{"compound": "monoclinic CaAsPPd5(10-1) slab", "space_group": "C2/c, #15", "method": "ML-RPBE", "adsorption energy of H by RPBE [eV]": -0.1}
{"compound": "triclinic CrTi2O5(010) slab", "space_group": "P-1, #2", "method": "ML-RPBE", "adsorption energy of N by RPBE [eV]": 0.3}
{"compound": "orthorhombic Hf3Mg15Ga2Au(110) slab", "space_group": "Cmmm, #65", "method": "an ML model of the study of adsorption in HSE06+D4 (starting from r²SCAN+rVV10's structures)", "adsorption energy of H by HSE06+D4 [eV]": -0.5}
{"compound": "orthorhombic SrLa3Zn4Cu8(100) slab", "space_group": "Cmme, #67", "method": "ML-RPBE", "adsorption energy of N by RPBE [eV]": -1.1}
{"compound": "Zr4BeB7", "space_group": "Cmm2", "system": "(110) surface", "method": "ML-r2SCAN meta-GGA", "adsorption energy of H by r2SCAN [eV]": -1.1}
{"compound": "orthorhombic Cu34Pt12N11(010) slab", "space_group": "Cmmm, #65", "method": "ML-RPBE", "adsorption energy of O by RPBE [eV]": 1.5}
{"compound": "YCo2Al", "space_group": "Pmma", "system": "(001) surface", "method": "ML-RPBE", "adsorption energy of H2O by RPBE [eV]": -0.5}
{"compound": "SrMg6Cu6", "space_group": "Immm", "system": "(011) surface", "method": "ML-RPBE", "adsorption energy of N by RPBE [eV]": -0.2}
{"compound": "rhombohedral MgInPd4Au4(10-11) slab", "space_group": "R-3m, #166", "method": "ML-RPBE", "adsorption energy of H by RPBE [eV]": -0.1}
{"compound": "V3Mo2Mn", "space_group": "Cmmm", "system": "(100) surface", "method": "an ML model of the study of adsorption in HSE06+D4 (starting from r²SCAN's structures)", "adsorption energy of S by HSE06+D4 [eV]": -3.5}
{"compound": "orthorhombic CuGa2(010) slab", "space_group": "Cmmm, #65", "method": "ML-RPBE", "adsorption energy of C by RPBE [eV]": 3.7}
{"compound": "orthorhombic AlHoTa2O8(010) slab", "space_group": "Cmm2, #35", "method": "ML-r2SCAN meta-GGA", "adsorption energy of CO by r2SCAN [eV]": -0.7}